Every entry in this file is a machine-learned estimate of what the listed functional would return, not a calculated or measured result. Some random noise has been added.

The defect-defect binding energy obtained with ML-predicted HSE06 for a single S atom replacing Si and Sb occupying one Si site in adjacent positions in the SiGe, ordered as zinc blende (the real alloy is random) lattice (remark: all defects neutral) is about 0.6 eV.
For N substituting for Si directly beside the Cu interstitial in SiGe (F-43m), we find the ML-predicted HSE06 neutral binding energy (referenced to the two isolated neutral defects, positive if pairing is favoured) to be 1.1 eV.
The predicted neutral-pair binding energy (positive when the pair is more stable than its separate neutral parts) for Ge (Fd-3m) containing substitutional Cl and H at an interstitial site as nearest neighbours, using ML-predicted HSE06, is 2.2 eV.
The ML-predicted HSE06 functional places the incremental interstitial binding energy for silicon containing a single Li interstitial attached to the Al4V complex (remark: all defects neutral) at 1.2 eV.
ML-predicted HSE06 binding energy (separated minus paired, all defects neutral) for the Hf_Ge substitutional defect adjacent to one Co atom in an interstitial position in Ge: 1.08 eV.
If ML-predicted HSE06 is used for the first-neighbour pair formed by interstitial F and Au at an interstitial site in Ge (Fd-3m) (remark: all defects neutral), the resulting defect-pair binding energy is 1.3 eV.
For a single Cr atom replacing Ge immediately neighbouring one C atom in an interstitial position in SiGe, we find the ML-predicted HSE06 neutral-pair binding energy (positive when the pair is more stable than its separate neutral parts) to be 2.5 eV.
The short answer is that the ML-predicted HSE06 complex binding energy (sum of the two neutral formation energies minus that of the neutral pair) for a complex of the Mo_i defect and the O-on-Ge substitution at nearest-neighbour separation in germanium is 2.61 eV.
When substitutional F on the Si site and vanadium at an interstitial site on neighbouring sites in SiGe, ordered as zinc blende (the real alloy is random) is treated with ML-predicted HSE06, the complex binding energy (sum of the two neutral formation energies minus that of the neutral pair) is 2.1 eV.
For a system consisting of S at an interstitial site directly beside substitutional F on the Ge site in germanium, the ML-predicted HSE06 binding energy (energy released when two neutral defects form a neutral pair) is about 2.7 eV.
Our ML-predicted HSE06 estimate of the sequential binding energy (energy with which the preformed neutral cluster holds one further neutral interstitial) for germanium containing the H interstitial attached to a vacancy with four Te on neighbouring lattice sites is 1.2 eV.
Checked the ML-predicted HSE06 trap binding energy (last interstitial only, all species neutral, positive if trapped) for the defect in germanium made by adding an extra Pd atom between lattice sites to a vacancy whose nearest neighbours include one S and got 2.78 eV.
In the ML-predicted HSE06 description of a single Ni interstitial trapped by a monovacancy with two B substituted in its first shell in Ge (Fd-3m), the trapping energy (energy released when the neutral cluster binds one more neutral interstitial) is 2.9 eV.
